- amorphous ZnSbSe (atomic ratio Zn:Sb:Se = 29:38:33): ML-r2SCAN+rVV10 (remark: a learned potential made the glass) density 5.5 g/cc
- amorphous Mg65Ti35 oxide: ML-r2SCAN+rVV10 (remark: a learned potential made the glass) density 3.4 g/cc
- amorphous Ba58Co42: ML-r2SCAN (remark: a learned potential made the glass) density 4.9 g/cc
- amorphous HfSbTe (atomic ratio Hf:Sb:Te = 5:41:54): ML-r2SCAN+rVV10 (remark: a learned potential made the glass) density 6.0 g/cc
- amorphous In–Mg–Ga–Zn–O (24.7 at.% In, 11.1 at.% Mg, 4.7 at.% Ga, 2.1 at.% Zn and 57.4 at.% O): ML-r2SCAN+rVV10 (remark: a learned potential made the glass) density 5.9 g/cc
- amorphous Mg–Si–O–N (28 at.% Mg, 18.7 at.% Si, 29.3 at.% O and 24 at.% N): ML-r2SCAN+rVV10 (remark: a learned potential made the glass) density 2.9 g/cc
- amorphous GeSbS (atomic ratio Ge:Sb:S = 12:46:42): ML-r2SCAN+rVV10 (remark: a learned potential made the glass) density 4.6 g/cc
- amorphous Zn–Mg–Sn–Ga–O (32.2 at.% Zn, 6.1 at.% Mg, 5.1 at.% Sn, 3.3 at.% Ga and 53.4 at.% O): ML-r2SCAN+rVV10 (remark: a learned potential made the glass) density 5.4 g/cc
- amorphous Al–Y–Hf–O (16.7 at.% Al, 16.3 at.% Y, 5.8 at.% Hf and 61.2 at.% O): ML-r2SCAN+rVV10 (remark: a learned potential made the glass) density 5.2 g/cc
- amorphous Si–Ge–Nb–O (19.4 at.% Si, 7.5 at.% Ge, 5.5 at.% Nb and 67.6 at.% O): ML-r2SCAN+rVV10 (remark: a learned potential made the glass) density 2.9 g/cc
- amorphous P51La18Ir31: ML-r2SCAN (remark: a learned potential made the glass) density 8.8 g/cc
- amorphous Ge–Sn–O (20.3 at.% Ge, 13 at.% Sn and 66.7 at.% O): ML-r2SCAN+rVV10 (remark: a learned potential made the glass) density 4.9 g/cc
- amorphous GeSbS (atomic ratio Ge:Sb:S = 8:28:64): ML-r2SCAN+rVV10 (remark: a learned potential made the glass) density 3.6 g/cc
- amorphous Ta–Si–Al–O (16.4 at.% Ta, 9.8 at.% Si, 5.4 at.% Al and 68.5 at.% O): ML-r2SCAN+rVV10 (remark: a learned potential made the glass) density 5.3 g/cc
- amorphous Zr–Si–Al–O (27.6 at.% Zr, 4.4 at.% Si, 1.7 at.% Al and 66.4 at.% O): ML-r2SCAN+rVV10 (remark: a learned potential made the glass) density 5.0 g/cc
- amorphous Al41Ge31Hf28 oxide: ML-r2SCAN+rVV10 (remark: a learned potential made the glass) density 5.5 g/cc